These calculated values have been blurred a little, so none is exact

{"formula": "zinc-blende InP", "sg": "F-43m", "case": "N on P's site next to a vacancy of In", "xc": "approximate hybrid DFT (HSE06)", "remark": "the host may rearrange around N_P–v_In(+5); N_P–v_In(+3) can rearrange into a lower defect; the host may rearrange around N_P–v_In(+3); N_P–v_In can rearrange into a lower defect; at or just beyond a band edge in HSE06", "transition level above valence band (+5/+3) [eV]": -0.45}
{"formula": "monoclinic hafnium(IV) oxide", "sg": "P2_1/c, no. 14", "case": "N-Sn pair (N_i–Sn_Hf)", "xc": "approximate hybrid DFT (HSE06)", "remark": "N_i can rearrange into a lower defect", "binding energy (positive if they attract) (Sn_Hf(0) + N_i(+1) → Sn_Hf–N_i(+1)) [eV]": 0.03}
{"formula": "beta-Ga2O3", "sg": "C2/m", "case": "F on O's site next to Li on Ga's site", "xc": "approximate hybrid DFT (HSE06)", "transition level above valence band (0/-1) [eV]": 1}
{"formula": "HfZrO4 (hafnium zirconate)", "sg": "Pc, no. 7", "case": "vacancy-N pair (V_O–N_O), ordered alloy phase", "xc": "approximate hybrid DFT (HSE06)", "remark": "a level of N_O–v_O may be missing", "binding energy (positive if they attract) (N_O(-1) + v_O(+1) → N_O–v_O(0)) [eV]": 0.4}
{"formula": "WS2 (tungsten(IV) sulfide)", "sg": "P6_3/mmc, no. 194", "case": "P diffusing interstitially, bulk 2H, 1- charge state", "xc": "approximate DFT (r2SCAN)", "migration barrier (within the (0 0 1) plane) [eV]": 2.25}
{"formula": "wurtzite GaN", "sg": "P63mc", "case": "As on N's site next to As on N's site", "xc": "approximate hybrid DFT (HSE06)", "binding energy (positive if they attract) (As_N(0) + As_N(0) → As_N–As_N(0)) [eV]": 0.29}
{"formula": "alpha-aluminum(III) oxide", "case": "N-Mg pair (N_O–Mg_Al)", "xc": "approximate hybrid DFT (HSE06)", "binding energy (positive if they attract) (Mg_Al(-1) + N_O(+3) → Mg_Al–N_O(+2)) [eV]": 1.63}
{"formula": "hexagonal La2O3", "sg": "P-3m1", "case": "Si on La's site next to a vacancy of O", "xc": "approximate hybrid DFT (HSE06)", "binding energy (positive if they attract) (Fermi level at the host's own trapped hole's level) [eV]": 0.47}
{"formula": "monoclinic ZrO2", "sg": "P21/c", "case": "N on O's site next to Y on Zr's site", "xc": "approximate hybrid DFT (HSE06)", "binding energy (positive if they attract) (N_O(+2) + Y_Zr(-1) → N_O–Y_Zr(+1)) [eV]": 0.41}
{"formula": "bixbyite scandium sesquioxide", "case": "H-N pair (H_i–N_O)", "xc": "approximate hybrid DFT (HSE06)", "transition level above valence band (0/-2) [eV]": 4.97}
{"formula": "β-Si3N4", "sg": "P63/m", "case": "Ge on Si's site next to Mg on Si's site", "xc": "approximate hybrid DFT (HSE06)", "transition level below conduction band (0/-1) [eV]": 5.22}
{"formula": "zinc-blende gallium monoarsenide", "sg": "F-43m, no. 216", "case": "vacancy-Cu pair (V_As–Cu_Ga)", "xc": "approximate hybrid DFT (HSE06)", "transition level above valence band (+1/-1) [eV]": 0.74}
{"formula": "3C-carborundum", "case": "B-Al pair (B_C–Al_Si)", "xc": "approximate hybrid DFT (HSE06)", "binding energy (positive if they attract) (Al_Si(-1) + B_C(-1) → Al_Si–B_C(-2)) [eV]": -1.27}
{"formula": "diamond cubic elemental silicon", "sg": "Fd-3m, no. 227", "case": "In-Au pair (In_Si–Au_Si)", "xc": "approximate hybrid DFT (HSE06)", "remark": "at or just beyond a band edge in HSE06", "transition level above valence band (+2/+1) [eV]": -0.23}
{"formula": "wurtzite aluminium nitride", "case": "Mg-C pair (Mg_Al–C_N)", "xc": "approximate hybrid DFT (HSE06)", "remark": "C_N–Mg_Al(+4) can rearrange into a lower defect; C_N–Mg_Al(+4) may not be converged", "transition level below conduction band (+4/0) [eV]": 5.17}
{"formula": "CuAu-I ordered InGaAs2", "sg": "P-4m2", "case": "Zn on Ga's site next to a vacancy of Ga, an ordered alloy", "xc": "approximate hybrid DFT (HSE06)", "remark": "Zn_Ga–v_Ga(-1) can rearrange into a lower defect; Zn_Ga–v_Ga can rearrange into a lower defect; v_Ga can rearrange into a lower defect", "binding energy (positive if they attract) (Zn_Ga(-1) + v_Ga(-1) + h⁺ → Zn_Ga–v_Ga(-1)) [eV]": 0.01}